Values estimated by a neural network.

When CaEu<sub>3</sub>O (Pm-3m) is calculated with ML-r2SCAN meta-GGA, the min(E<sub>non</sub>-FM) − E<sub>FM</sub> is -9 meV per magnetic atom.
We ran ML-r2SCAN meta-GGA on Co<sub>4</sub>Ge<sub>3</sub>Mg<sub>3</sub>SbSn (P4/nmm) and found that its min(E<sub>non</sub>-FM) − E<sub>FM</sub> is -6 meV per magnetic atom.
We ran ML-r²SCAN+U on Ba16LaBi7Mo8O48 (P21/c) and found that its min(E<sub>non</sub>-FM) − E<sub>FM</sub> is -3 meV per magnetic atom.
When Mn2ReS6 (P-31m) is calculated with ML-r2SCAN meta-GGA, the min(E<sub>non</sub>-FM) − E<sub>FM</sub> is -4 meV per magnetic atom.
We ran ML-r²SCANh on MnO<sub>5</sub>Rh<sub>2</sub>Sr (P-6m2) and found that its min(E<sub>non</sub>-FM) − E<sub>FM</sub> is -75 meV per magnetic atom.
We ran ML-r2SCAN meta-GGA on Al<sub>8</sub>Re<sub>4</sub>Tb (I4/mmm) (remark: 4f moments left out) and found that its min(E<sub>non</sub>-FM) − E<sub>FM</sub> is 0 meV per magnetic atom.
When AsBCoCrSe<sub>6</sub> (P3) is calculated with ML-r²SCAN+rVV10, the min(E<sub>non</sub>-FM) − E<sub>FM</sub> is -1 meV per magnetic atom.
We ran ML-r2SCAN meta-GGA on Au<sub>3</sub>Ir<sub>7</sub> (P4/mmm) and found that its min(E<sub>non</sub>-FM) − E<sub>FM</sub> is -1 meV per magnetic atom.
When CoH<sub>6</sub>MgSr (P4/nmm) is calculated with ML-r2SCAN meta-GGA, the min(E<sub>non</sub>-FM) − E<sub>FM</sub> is -5 meV per magnetic atom.
When LaO<sub>15</sub>V<sub>10</sub> (Cmce) is calculated with ML-r²SCAN+U, the min(E<sub>non</sub>-FM) − E<sub>FM</sub> is -86 meV per magnetic atom.
We ran ML-r2SCAN meta-GGA on Ba<sub>4</sub>C<sub>5</sub>Pt<sub>2</sub>Ru (C2/m) and found that its min(E<sub>non</sub>-FM) − E<sub>FM</sub> is -2 meV per magnetic atom.
When LaMo<sub>6</sub>S<sub>8</sub> (lanthanum molybdenum sulfide) (R-3) is calculated with ML-DFT (PBEsol), the min(E<sub>non</sub>-FM) − E<sub>FM</sub> is -2 meV per magnetic atom.
We ran ML-r2SCAN meta-GGA on Au<sub>6</sub>CrCs<sub>8</sub>OV<sub>4</sub> (Pm) and found that its min(E<sub>non</sub>-FM) − E<sub>FM</sub> is -56 meV per magnetic atom.
We ran ML-r²SCAN+U on CrO<sub>6</sub>VY<sub>2</sub> (P2<sub>1</sub>/c) and found that its min(E<sub>non</sub>-FM) − E<sub>FM</sub> is -8 meV per magnetic atom.
We ran ML-r2SCAN meta-GGA on PtV<sub>6</sub>Zn (Pm-3) and found that its min(E<sub>non</sub>-FM) − E<sub>FM</sub> is -7 meV per magnetic atom.
We ran ML-r2SCAN meta-GGA on Cr<sub>2</sub>InZn (F-43m) and found that its min(E<sub>non</sub>-FM) − E<sub>FM</sub> is -252 meV per magnetic atom.